Machine-learning estimates, not calculations

monoclinic gallia, N-F pair (N_O–F_i) | surrogate HSE06 (remark: shallow levels aren't counted) | ε(4+/2+) − E_v: 0.93 eV
α-Al2O3 (R-3c), Fe on Al's site next to N on O's site | ML-predicted HSE06 (remark: shallow levels aren't counted) | ε(+/0) − E_v: 1.47 eV
4H-carborundum, Sn-H pair (Sn_Si–H_i) | ML-predicted HSE06 (remark: shallow levels aren't counted) | ε(+/−) − E_v: 1.81 eV
HfZrO4 (Pc), Ge on Hf's site next to Mn on Hf's site, an ordered alloy | ML-predicted HSE06 (remark: shallow levels aren't counted) | ε(3+/2+) − E_v: 0.58 eV
wurtzite aluminium nitride (#186), Ag-C pair (Ag_Al–C_N) | ML-estimated HSE06 (remark: shallow levels aren't counted) | ε(3+/2+) − E_v: 0.75 eV
2H-molybdenum(IV) sulfide, Be-P pair (Be_Mo–P_S) | ML-predicted HSE06 (remark: shallow levels aren't counted) | ε(0/−) − E_v: 0.23 eV
monoclinic zirconium oxide (#14), Si-Zn pair (Si_Zr–Zn_Zr) | surrogate HSE06 (remark: shallow levels aren't counted) | ε(2+/+) − E_v: 0.26 eV
h-boron nitride (#194), C-Sr pair (C_B–Sr_B) | estimated HSE06 (remark: shallow levels aren't counted) | ε(2+/+) − E_v: 0.4 eV
cubic Y2O3 (Ia-3), Mn on Y's site next to Sn on Y's site | surrogate HSE06 (remark: shallow levels aren't counted) | ε(2+/+) − E_v: 1.53 eV
monoclinic HfO2 (P21/c), Ag on Hf's site next to Ta on Hf's site | surrogate HSE06 (remark: shallow levels aren't counted) | ε(0/−) − E_v: 1.5 eV
zinc-blende gallium monoarsenide, complex formed by Mo on the Ga site and vanadium in an interstitial position | ML-estimated HSE06 (remark: shallow levels aren't counted) | ε(0/−) − E_v: 1.32 eV
MgO (Fm-3m), Re on Mg's site next to interstitial Fe | ML-HSE06 (remark: shallow levels aren't counted) | ε(0/−) − E_v: 5.81 eV